Values estimated by a neural network for possibly hypothetical materials (not first-principles results):

Calculations on amorphous ScLaO3 on InGaAs2 with ML-r2SCAN with hybrid band edges (remark: a learned potential made the glass; this method failed a lab check) yield a conduction band offset Ec(ScLaO₃) − Ec(InGaAs₂) of 2.81 eV. Calculations on the amorphous Ta₀.₇Nd₀.₃O₁.₃₄N₀.₅₇/single-layer MoS₂ heterojunction with ML-r2SCAN with hybrid band edges (remark: a learned potential made the glass; this method failed a lab check; 4f levels left out) yield a conduction band offset Ec(Ta₀.₇Nd₀.₃O₁.₃₄N₀.₅₇) − Ec(MoS₂) of 1.53 eV. With ML-r2SCAN with hybrid band edges, we obtain for the amorphous Si₂Ta₂O₉/single-layer MoS₂ heterojunction (remark: a learned potential made the glass; this method failed a lab check) a conduction band offset Ec(Si₂Ta₂O₉) − Ec(MoS₂) of 1.43 eV. Calculations on the amorphous Mg₀.₇Zr₀.₃O₀.₉₅N₀.₂₄/InAlAs₂ heterojunction with ML-r2SCAN with hybrid band edges (remark: a learned potential made the glass; this method failed a lab check) yield a conduction band offset Ec(Mg₀.₇Zr₀.₃O₀.₉₅N₀.₂₄) − Ec(InAlAs₂) of 1.39 eV. With ML-r2SCAN with hybrid band edges, we obtain for the amorphous Zr₀.₉Si₀.₁O₁.₂₂N₀.₅₂/GaN heterojunction (remark: a learned potential made the glass; this method failed a lab check) a conduction band offset Ec(Zr₀.₉Si₀.₁O₁.₂₂N₀.₅₂) − Ec(GaN) of 0.82 eV. Calculations on the amorphous Zr₀.₆Al₀.₄O₁.₁N₀.₄₇/GaN heterojunction with ML-r2SCAN with hybrid band edges (remark: a learned potential made the glass; this method failed a lab check) yield a conduction band offset Ec(Zr₀.₆Al₀.₄O₁.₁N₀.₄₇) − Ec(GaN) of 1.02 eV. Calculations on amorphous Sc2Zn2O5 on Ga2AsSb with ML-r2SCAN with hybrid band edges (remark: a learned potential made the glass; this method failed a lab check) yield a conduction band offset Ec(Sc₂Zn₂O₅) − Ec(Ga₂AsSb) of 1.46 eV. With ML-r2SCAN with hybrid band edges, we obtain for the amorphous Si₀.₆Ba₀.₄O₁.₆/GaN heterojunction (remark: a learned potential made the glass; this method failed a lab check) a conduction band offset Ec(Si₀.₆Ba₀.₄O₁.₆) − Ec(GaN) of 2.63 eV.